Rough figures, taken from calculations and perturbed at random.

As for the a-HfO2–Cd3Al interface (remark: a learned potential made the glass; doubtful), the p-type barrier height with approximate r²SCAN with HSE06 band edges comes out at about 4.25 eV.
The p-type barrier height that approximate r²SCAN with HSE06 band edges assigns to an Y5Ge3 contact to ZnO(0001) (remark: this method failed its lab check) is 3.23 eV.
For a NbAu2 contact to ZnO(10-10) (remark: this method failed its lab check), the p-type barrier height at the approximate r²SCAN with HSE06 band edges level of theory is about 3.08 eV.
As for a Co2Si contact to Si(111), with segregated Sb (remark: this method failed its lab check), the p-type barrier height with approximate r²SCAN with HSE06 band edges comes out at 0.75 eV.
In the approximate r²SCAN with HSE06 band edges description of a ZrMo2 contact to AlN(000-1) (remark: this method failed its lab check), the p-type barrier height is 3.8 eV.
With exchange and correlation described by approximate r²SCAN+rVV10 with HSE06 band edges, the p-type barrier height for Pm-3m PrMg(100) on Fm-3m RbBr(100) (remark: this method failed a lab check: a barrier's change between two metals on one substrate; 4f levels left out) is about 5.2 eV.
The table lists the approximate r²SCAN with HSE06 band edges p-type barrier height for a Ti3AlC2 contact to Si(110) (remark: this method failed its lab check) as about 1.13 eV.
The table lists the approximate r²SCAN+rVV10 with HSE06 band edges p-type barrier height for a film of BaNb4O6(001) on In4Se3(010) (remark: this method failed a lab check: a barrier's change between two metals on one substrate) as 0.52 eV.
The valence band offset ΔE_v (positive if lower in Ge0.5Si0.5O1.22N0.52) that approximate r²SCAN with hybrid band edges assigns to a-Ge0.5Si0.5O1.22N0.52 on top of 4H-SiC (remark: a learned potential made the glass) is about 1.6 eV.
